- YMn₂AlTe₂(BTe₃)₂ [Pc, #7]: ML-r²SCAN+U hole eff. mass 1.3 m₀
- Na₄U₃NbN₈ [R3̄m, #166]: ML-r2SCAN hole eff. mass 21 m₀
- Ba₂NpS₆ [P4₂/nmc, #137]: ML-r2SCAN hole eff. mass 1.8 m₀
- Ga₂SiSe₄ [I222, #23]: ML-r²SCAN+rVV10 hole eff. mass 1.0 m₀
- Sr₃Os₂F₁₄ [P4/nmm, #129]: ML-r2SCAN hole eff. mass 24 m₀
- NaAsS2 [C2/c]: ML-r2SCAN hole eff. mass 0.9 m₀
- AgFeO(SO₄) [C2/c, #15]: ML-r2SCAN hole eff. mass 4 m₀
- Cr₄In₂SnSb₂Se₁₀ [P3̄m1, #164]: ML-r2SCAN hole eff. mass 1.4 m₀
- BTe₂As [Cmc2₁, #36]: ML-r²SCAN+rVV10 hole eff. mass 0.5 m₀
- Ba₂Fe₂(PO₄)₃F₂ [P1̄, #2]: ML-r²SCAN+U hole eff. mass 8 m₀
- Se15VO24 [P4/mmm]: ML-r²SCAN+U hole eff. mass 20 m₀
- CsSc(SeO3)2 [C2/c]: ML-r2SCAN hole eff. mass 4 m₀
- K₂LiNbS₄ [P1̄, #2]: ML-r²SCAN+rVV10 hole eff. mass 2.1 m₀
- Si3Ag6Hg3Mo4W2Se24 [I-42m]: ML-r²SCAN+rVV10 hole eff. mass 2.9 m₀
- LaAl₆C₃N₃ [I4/mcm, #140]: ML-r2SCAN hole eff. mass 0.8 m₀
- Sr12HfTi5Co3O29 [P-1]: ML-r²SCAN+U hole eff. mass 4 m₀